| formula | functional | remark | per-atom formation energy [eV/atom] |
|---|---|---|---|
| melt-quenched amorphous CoGaB (atomic ratio Co:Ga:B = 89:4:7) | ML-r2SCAN meta-GGA | a learned potential made the glass | 0.1 |
| melt-quenched amorphous BiGaSb (atomic ratio Bi:Ga:Sb = 65:21:14) | ML-r2SCAN+rVV10 | a learned potential made the glass | 0.1 |
| Co₃₆Ni₂₂Ta₂₀B₂₂ metallic glass | ML-r2SCAN meta-GGA | a learned potential made the glass | -0.1 |
| amorphous Ge56Sb19Se25 | ML-r2SCAN+rVV10 | a learned potential made the glass | 0.0 |
| amorphous Si74B22Ti4 oxide | ML-r2SCAN+rVV10 | a learned potential made the glass | -2.9 |
| glassy Zn41.5Hf5.7O52.8 | ML-r2SCAN+rVV10 | a learned potential made the glass | -1.9 |
| amorphous Ge31Si8S35Te26 | ML-r2SCAN+rVV10 | a learned potential made the glass | -0.2 |
| amorphous Al51Fe49 oxide | ML-r2SCAN+rVV10 | a learned potential made the glass | -2.7 |
| glassy Y17.7Zr11.9Hf11.5O30N28.9 | ML-r2SCAN+rVV10 | a learned potential made the glass | -2.7 |
| amorphous Zn57In43 oxide | ML-r2SCAN+rVV10 | a learned potential made the glass | -1.6 |
| glassy La21.3W9.8Al9.8O24.8N34.2 | ML-r2SCAN+rVV10 | a learned potential made the glass | -2.2 |
| glassy AlSbTeS (atomic ratio Al:Sb:Te:S = 34:27:19:20) | ML-r2SCAN+rVV10 | a learned potential made the glass | -0.5 |
| glassy In25.8Si13.3B3.9O28.5N28.5 | ML-r2SCAN+rVV10 | a learned potential made the glass | -1.4 |
| amorphous Si73Na13P11Ge3 oxide | ML-r2SCAN+rVV10 | a learned potential made the glass | -2.8 |
| glassy Si27.1Y10.6O46.7N15.6 | ML-r2SCAN+rVV10 | a learned potential made the glass | -2.7 |
| glassy GaGeTeSe (atomic ratio Ga:Ge:Te:Se = 13:43:9:35) | ML-r2SCAN+rVV10 | a learned potential made the glass | -0.2 |
| glassy La18.8Ti12Lu6.8O62.4 | ML-r2SCAN+rVV10 | a learned potential made the glass | -3.7 |
| amorphous Ag88B12 oxynitride with 54% N | ML-r2SCAN+rVV10 | a learned potential made the glass | -0.2 |
| amorphous Fe78B17Hf5 | ML-r2SCAN meta-GGA | a learned potential made the glass | 0.0 |
| melt-quenched amorphous NbYB (atomic ratio Nb:Y:B = 50:19:31) | ML-r2SCAN meta-GGA | a learned potential made the glass | -0.1 |
| glassy SbTeS (atomic ratio Sb:Te:S = 12:58:30) | ML-r2SCAN+rVV10 | a learned potential made the glass | 0.0 |
| amorphous Si42C37B14O7 at 1.943 g/cm³ | ML-r2SCAN+rVV10 | a learned potential made the glass | 0.1 |
| glassy Zn16.8In9.9Sn8.6Mg7.8O56.8 | ML-r2SCAN+rVV10 | a learned potential made the glass | -1.9 |
| glassy Ta15.5Ge5W4.7Si4.1O70.8 | ML-r2SCAN+rVV10 | a learned potential made the glass | -2.7 |